Calculated results with some random noise added

Ga on In's site next to interstitial O in bixbyite In2O3 (Ia-3) was studied in approximate HSE06, where its (+1/0) level measured from the valence band maximum equals 1.44 eV.

Within approximate HSE06, a nearest-neighbor pair of an extra, interstitial Ga atom and a B atom occupying a Ga site in wurtzite GaN (P63mc) (remark: the host may rearrange around B_Ga–Ga_i(-1)) is found to have a 0/-1 ionization level above the VBM of 3.07 eV.

A N_O substitution paired with interstitial F in crystalline InGaZnO4, with Ga and Zn ordered in rows was studied in approximate HSE06 (remark: N_O–F_i(+1) can rearrange into a lower defect; the host may rearrange around N_O–F_i(+1); N_O–F_i(0) can rearrange into a lower defect; the host may rearrange around N_O–F_i(0); N_O–F_i can rearrange into a lower defect), where its +1/0 ionization level above the VBM equals 2.15 eV.

Within approximate HSE06, Li in place of one Al atom next to a V_N vacancy in wurtzite AlN is found to have a ε(+2/+1) referenced to the valence band edge of 0.56 eV.

The nearest-neighbour configuration of a vacant O site and one In atom in place of a host Hf atom in monoclinic HfO2 was studied in approximate HSE06, where its location of ε(-1/-2) above the valence band edge equals 5.35 eV.

Within approximate HSE06, a nearest-neighbor pair of La on the Al site and Hf at an Al site in α-Al2O3 is found to have a ε(0/-1) referenced to the valence band edge of 6.72 eV.

Within approximate HSE06, Mg at a site normally held by Ga as a nearest neighbour of one C atom in place of a host O atom in β-Ga2O3 (remark: the host may rearrange around C_O–Mg_Ga(+1)) is found to have a transition level above valence band (+1/0) of 3.12 eV.

Within approximate HSE06, a nearest-neighbor pair of a Cd_In substitution and a C_P substitution in zinc-blende InP (remark: C_P–Cd_In can rearrange into a lower defect) is found to have a transition level above valence band (-1/-2) of 0.5 eV.

A nearest-neighbor pair of substitutional Ga on the Zr sublattice and a Ca_Zr substitution in monoclinic ZrO2 was studied in approximate HSE06 (remark: the host may rearrange around Ca_Zr–Ga_Zr(0); the host may rearrange around Ca_Zr–Ga_Zr(-1)), where its 0/-1 thermodynamic level (from VBM) equals 1.31 eV.

Within approximate HSE06, a Cu atom occupying a Zn site next to Ga at a Zn site in wurtzite ZnO (P63mc) is found to have a transition level above valence band (+1/0) of 2.01 eV.

Within approximate HSE06, O on S's site next to Ti on Mo's site in bulk 2H-MoS2 is found to have a position of the -1/-2 level above the VBM of 0.82 eV.

Within approximate HSE06, a single C interstitial immediately neighbouring a single Cl atom replacing C in 4H-SiC (remark: Cl_C–C_i(0) has rearranged away from the named sites; Cl_C–C_i(-1) has rearranged away from the named sites) is found to have a E(0/-1) − E_VBM of 2.99 eV.